At the ML-r2SCAN+rVV10 level, GaS monolayer supported on ZrSiTe shows a work of adhesion W_adh for rigid separation of 0.24 J/m².

At the ML-r2SCAN+rVV10 level, ZrSe2 monolayer supported on HfSiS shows a work of adhesion W_adh for rigid separation of 0.27 J/m².

At the ML-r2SCAN+rVV10 level, GeS monolayer supported on Ag(100) shows a work of adhesion W_adh for rigid separation of 0.82 J/m².

According to ML-r2SCAN+rVV10, SnSe2 monolayer supported on ZrC(100) has a work of adhesion W_adh for rigid separation of 0.89 J/m².

At the ML-r2SCAN+rVV10 level, arsenene monolayer supported on Pd(110) shows a work of adhesion W_adh for rigid separation of 2.64 J/m².

According to ML-r2SCAN+rVV10, SnO monolayer supported on Pt(110) has a work of adhesion W_adh for rigid separation of 2.98 J/m².

According to ML-r2SCAN+rVV10, SnS monolayer supported on Al(100) has a work of adhesion W_adh for rigid separation of 0.50 J/m².

According to ML-r2SCAN+rVV10, MoSi2N4 monolayer supported on Zn(10-10) has a work of adhesion W_adh for rigid separation of 0.34 J/m².

At the ML-r2SCAN+rVV10 level, arsenene monolayer supported on NbC(100) shows a work of adhesion W_adh for rigid separation of 0.82 J/m².

At the ML-r2SCAN+rVV10 level, ZrS2 monolayer supported on Ni(111) shows a work of adhesion W_adh for rigid separation of 1.60 J/m².

According to ML-r2SCAN+rVV10, ZrS2 monolayer supported on RhTe2 has a work of adhesion W_adh for rigid separation of 0.28 J/m².

At the ML-r2SCAN+rVV10 level, MoS2 monolayer supported on Cu3Au(111) shows a work of adhesion W_adh for rigid separation of 0.84 J/m².

According to ML-r2SCAN+rVV10, BiOI monolayer supported on Sb(0001) has a work of adhesion W_adh for rigid separation of 0.23 J/m².

At the ML-r2SCAN+rVV10 level, MoS2 monolayer supported on IrO2(110) shows a work of adhesion W_adh for rigid separation of 0.54 J/m².

At the ML-r2SCAN+rVV10 level, SnS monolayer supported on NiSi2(111) shows a work of adhesion W_adh for rigid separation of 0.92 J/m².

At the ML-r2SCAN+rVV10 level, GaTe monolayer supported on 1T-TaSe2 shows a work of adhesion W_adh for rigid separation of 0.26 J/m².

According to ML-r2SCAN+rVV10, MoSe2 monolayer supported on Ni(100) has a work of adhesion W_adh for rigid separation of 1.44 J/m².

At the ML-r2SCAN+rVV10 level, monolayer PtSe2 on NiSi2(111) shows a work of adhesion W_adh for rigid separation of 0.72 J/m².

According to ML-r2SCAN+rVV10, WSe2 monolayer supported on RuO2(110) has a work of adhesion W_adh for rigid separation of 0.42 J/m².

According to ML-r2SCAN+rVV10, BiOI monolayer supported on Mg(0001) has a work of adhesion W_adh for rigid separation of 0.25 J/m².

According to ML-r2SCAN+rVV10, SnO monolayer supported on NiTe2 has a work of adhesion W_adh for rigid separation of 0.26 J/m².

According to ML-r2SCAN+rVV10, GaTe monolayer supported on PdBi2 has a work of adhesion W_adh for rigid separation of 0.27 J/m².

According to ML-r2SCAN+rVV10, BiOBr monolayer supported on AuAl2(111) has a work of adhesion W_adh for rigid separation of 0.33 J/m².

At the ML-r2SCAN+rVV10 level, HfSe2 monolayer supported on 1T-TaS2 shows a work of adhesion W_adh for rigid separation of 0.27 J/m².

At the ML-r2SCAN+rVV10 level, monolayer SnSe on Pd(100) shows a work of adhesion W_adh for rigid separation of 2.52 J/m².

According to ML-r2SCAN+rVV10, Bi2Te3 monolayer supported on Ni(100) has a work of adhesion W_adh for rigid separation of 2.80 J/m².

According to ML-r2SCAN+rVV10, MoSe2 monolayer supported on NbN(100) has a work of adhesion W_adh for rigid separation of 1.05 J/m².

According to ML-r2SCAN+rVV10, monolayer PtTe2 on VS2 has a work of adhesion W_adh for rigid separation of 0.34 J/m².

According to ML-r2SCAN+rVV10, MoSe2 monolayer supported on Ti(10-11) has a work of adhesion W_adh for rigid separation of 2.52 J/m².

At the ML-r2SCAN+rVV10 level, arsenene monolayer supported on Zn(10-10) shows a work of adhesion W_adh for rigid separation of 0.41 J/m².

At the ML-r2SCAN+rVV10 level, α-In2Se3 monolayer (octahedral In down) supported on Au(110) shows a work of adhesion W_adh for rigid separation of 0.87 J/m².

According to ML-r2SCAN+rVV10, GeSe monolayer supported on Co(0001) has a work of adhesion W_adh for rigid separation of 2.50 J/m².